Surrogate-model predictions for materials that may not exist (not simulated directly):

Calculations on the (010) face of AgSc2O2(PO4) [C2/c] with ML-r2SCAN yield an ionisation energy of 6.14 eV.
With ML-r²SCAN+rVV10 on a learned potential's paths, we obtain for diffusion of interstitial lithium in RbLiTe [P4/nmm] (ion charge: 1, path: the easiest) an activation energy for migration of 0.33 eV.
With ML-r2SCAN, we obtain for VCo5K6 [Immm] an intraband plasma frequency of 1.66 eV.
With ML-HSE06, we obtain for a zinc(II) sulfide(100) slab [Fm-3m] (from the bulk band edges) an ionisation energy of 5.77 eV.
Calculations on Ba0.5Pb0.5SnO3/PbSnO3 on SrHfO3(001) with an ML model of a dielectric-dependent hybrid with spin–orbit coupling (remark: this method failed a lab check) yield a conduction band offset ΔE_c (positive if lower in Ba0.5Pb0.5SnO3) of 0.50 eV.
With ML-r2SCAN, we obtain for the Pt(F) alloy at 500 K a Gibbs energy of GB segregation of -0.66 eV.
Calculations on iron vacancy diffusion in FeZrO3 [Pbam] (ion charge: 2, path: the easiest) with ML-r²SCAN on a learned potential's paths yield an activation energy for migration of 1.16 eV.
Calculations on Mn16CuSi7Ru8 [R-3m] with ML-r2SCAN yield an incompressibility of 163 GPa.